Formula & Theory & Remark & Interfacial work of separation [J/m2] \\
\hline
R-3m SmSI(0001) on P-3m1 Ni2In3(01-11) & ML-r2SCAN+rVV10 & this method failed a lab check & 0.3 \\